Estimates, from a fitted model

Columns: ML-estimated linear thermal expansion coefficient [10⁻⁶/K]; ML-estimated formation enthalpy [eV/atom]; ML-estimated thermal conductivity [W/(m K)]; ML-estimated melting point T_m [K]; ML-estimated bulk modulus [GPa]
Fe6Mn23, 16.9 -0.04 9.9 1393 124
In6SiTe10, 13.0 -0.39 0.66 930 26.6
I41/amd PrIO4, 17.3 -1.91 1.73 1398 72
Zr2SbS, 10.2 -1.35 13.6 2044 119
Al2Mo, 9.8 -0.29 9.4 1892 157
Sr4Bi2H4O9, 14.8 -2.01 1.56 1166 43.4
Ta0.9Nb0.1N0.81O0.13, 5.6 -1.25 15.7 2606 304
Co2.84In0.16O4, 9.5 -1.36 8.9 1708 212